Formula, Space group, Method, Remark, Highest phonon wavenumber at q = 0 (without LO–TO splitting) [cm-1]
ZrGeTeS3, Cmc21, ML-r²SCAN+rVV10, without LO-TO splitting, 408
lithium platinum iridium oxide Li4PtIrO6, C2, ML-r2SCAN, without LO-TO splitting, 637
rubidium silver plutonium telluride Rb2Ag2PuTe4, C2/m, ML-r²SCANh, without LO-TO splitting, 167
YMn2GaCoB, P4/nmm, ML-r2SCAN, without LO-TO splitting, 563
Ca16Sc3P8Ru, P312, ML-r2SCAN, without LO-TO splitting, 315
strontium samarium magnesium nitride Sr2SmMgN3, C2/m, ML-r2SCAN, without LO-TO splitting, 584
Si8GeAs6O33, C222, ML-r²SCANh, without LO-TO splitting, 1221
Ca2CrTaO6, C2/m, ML-r2SCAN, without LO-TO splitting, 837
Hg3SiS5, Pnma, ML-r²SCAN+rVV10, without LO-TO splitting, 557
CaPdSn2 intermetallic, Cmcm, ML-r2SCAN, without LO-TO splitting, 197
scandium platinum silicide ScPtSi2, Pnma, ML-r2SCAN, without LO-TO splitting, 437
Bi4FeTe7, P21, ML-r2SCAN, without LO-TO splitting, 164
Na4SrCaSi2O8, Pbcm, ML-r2SCAN, without LO-TO splitting, 1003
vanadium nickel tungsten oxide V4Ni2W7O29, P21/c, ML-r2SCAN, without LO-TO splitting, 956
KBeCl3, P42/nmc, ML-r²SCAN+U+rVV10, without LO-TO splitting, 641
PbTiO3 (PTO), P2/c, ML-r²SCAN0, without LO-TO splitting, 878
Ti(IO3)4, P-1, ML-r²SCAN+U, without LO-TO splitting, 875
La3SbSe6, Fmm2, ML-r²SCAN+rVV10, without LO-TO splitting, 203
yttrium copper oxide YCu3O4, Pm-3n, ML-r2SCAN, without LO-TO splitting, 563
strontium calcium zinc oxide SrCa7Zn8O16, Cm, ML-r2SCAN, without LO-TO splitting, 623
lutetium gallium oxide LuGa3O6, Pbca, ML-r2SCAN, without LO-TO splitting, 779
Rb2LiLuF6, Fm-3m, ML-r2SCAN, without LO-TO splitting, 487
lead cadmium sulfide Pb3CdS4, R-3, ML-r²SCAN+rVV10, without LO-TO splitting, 251
cobalt palladium oxide Co3PdO6, P2/m, ML-r2SCAN, without LO-TO splitting, 676
NaTiOF3, Pc, ML-r²SCANh, without LO-TO splitting, 870
LiScO2 (lithium scandate), R-3m, ML-r2SCAN, without LO-TO splitting, 583
HfIn2PF9, P212121, ML-r²SCAN+rVV10, without LO-TO splitting, 821
ZnInVO4F2, Pna21, ML-r2SCAN, without LO-TO splitting, 921
lithium cerium sulfide LiCeS2, Fd-3, ML-r²SCAN+U, without LO-TO splitting, 318
Ba2RaSi4Te, P1, ML-r2SCAN, without LO-TO splitting, 480
ordered CdSe1.5S0.5, P1, ML-r²SCAN+rVV10, without LO-TO splitting, 376
scandium copper oxide Sc2CuO4, I4/mmm, ML-r2SCAN, without LO-TO splitting, 644